Machine-learning estimates, not calculations

[surrogate r2SCAN+rVV10] Imm2 Cu2GeTe3(010) on Fm-3m Rb2Te(110) (remark: this method failed a lab check: work of separation): work of separation = 0.45 J m⁻²
[surrogate r2SCAN+rVV10] Ag(001) on TiSi(210) (remark: this method has passed no lab check, and failed one on pairs that react): work of separation = 2.12 J m⁻²
[surrogate r2SCAN+rVV10] cubic RbCaF₃(100)/cubic Li₃Sb(100): work of separation = 1.14 J m⁻²
[surrogate r2SCAN+rVV10] orthorhombic Y₃Ge₅(001)/orthorhombic V₃B₄(001): work of separation = 4.43 J m⁻²
[surrogate r2SCAN+rVV10] orthorhombic NbB(001)/cubic ScSb(100): work of separation = 2.32 J m⁻²
[surrogate r2SCAN+rVV10] α-CdP₂(010)/tetragonal HfO₂(001): work of separation = 0.59 J m⁻²
[surrogate r2SCAN+rVV10] orthorhombic PtSi(101)/hexagonal CdS(101̄0) (remark: this method failed a lab check: work of separation): work of separation = 1.1 J m⁻²
[surrogate r2SCAN+rVV10] cubic LaPb₃(100)/cubic CaO(100) (remark: this method failed a lab check: work of separation): work of separation = 0.97 J m⁻²